Q: What does ML-DFT-r2SCAN give for the (11-22) surface of Sn(NH3)IF (space group P-6m2) (from the bulk band edges)?
A: The electron affinity is 2.68 eV.

Task: estimate the ML-DFT-r2SCAN result for the (001) surface of Ag2Ga2Se3O (space group C2) (from the bulk band edges).
Answer: electron affinity 4.80 eV

Q: What does ML-r2SCAN+rVV10 give for Al2CaS4(201) (space group No. 62) (from the bulk band edges)?
A: The electron affinity is 3.25 eV.

Task: estimate the ML-DFT-r2SCAN result for MoMgCa2N4(110) (space group No. 31) (from the bulk band edges).
Answer: electron affinity 0.62 eV

Q: What does ML-DFT-HSE06 give for RuGeO4(100) (space group No. 65) (from the bulk band edges)?
A: The electron affinity is 5.78 eV.

Q: What does ML-DFT-HSE06 give for the (010) surface of Y(BrO3)3 (space group P21/c) (from the bulk band edges)?
A: The electron affinity is 3.40 eV.

Q: What does ML-DFT-r2SCAN give for RaBa3O4(130) (space group No. 65) (from the bulk band edges)?
A: The electron affinity is 0.80 eV.

Q: What does ML-DFT-HSE06 give for C12H12Br2N2Mn(01-2) (space group No. 2) (from the bulk band edges)?
A: The electron affinity is 2.44 eV.

Task: estimate the ML-DFT-HSE06 result for the (100) surface of ClF (space group Cmc21) (from the bulk band edges).
Answer: electron affinity 4.07 eV

Task: estimate the ML-DFT-HSE06 result for Sr4Sb2O(103) (space group No. 139) (from the bulk band edges).
Answer: electron affinity 0.62 eV

Q: What does ML-r2SCAN+U give for VFeO3(101) (space group No. 4) (from the bulk band edges)?
A: The electron affinity is 4.20 eV.

Task: estimate the ML-DFT-r2SCAN result for HgSeHF(010) (space group No. 19) (from the bulk band edges).
Answer: electron affinity 4.44 eV

Task: estimate the ML-DFT-HSE06 result for HfPb3O8(10-1) (space group No. 3) (from the bulk band edges).
Answer: electron affinity 6.23 eV

Q: What does ML-DFT-HSE06 give for TiOBr(001) (space group No. 59) (from the bulk band edges)?
A: The electron affinity is 4.06 eV.

Task: estimate the ML-DFT-r2SCAN result for the (101) surface of Pb3P4O13 (space group P1) (from the bulk band edges).
Answer: electron affinity 2.40 eV

Task: estimate the ML-DFT-r2SCAN result for Ca10V3S24As3F2(10-11) (space group No. 174) (from the bulk band edges).
Answer: electron affinity 3.87 eV

Q: What does ML-DFT-HSE06 give for N(10-11) (space group No. 148) (from the bulk band edges)?
A: The electron affinity is 1.39 eV.

Q: What does ML-DFT-r2SCAN give for Bi2Hg3CuGa9Se11(10-12) (space group No. 163) (from the bulk band edges)?
A: The electron affinity is 4.39 eV.

Q: What does ML-DFT-r2SCAN give for the (112) surface of K4Na2Pd3Cl12 (space group I422) (from the bulk band edges)?
A: The electron affinity is 4.68 eV.

Q: What does ML-DFT-r2SCAN give for Mo2GaS4(110) (space group No. 15) (from the bulk band edges)?
A: The electron affinity is 4.28 eV.

Q: What does ML-DFT-HSE06 give for Ac2O2Te(20-21) (space group No. 164) (from the bulk band edges)?
A: The electron affinity is 2.06 eV.

Task: estimate the ML-DFT-HSE06 result for CdCu2GeTe4(110) (space group No. 121) (from the bulk band edges).
Answer: electron affinity 4.70 eV

Task: estimate the ML-DFT-HSE06 result for CaAs2O6(10-10) (space group No. 162) (from the bulk band edges).
Answer: electron affinity 3.44 eV

Task: estimate the ML-DFT-HSE06 result for SrB2S4(101) (space group No. 125) (from the bulk band edges).
Answer: electron affinity 2.92 eV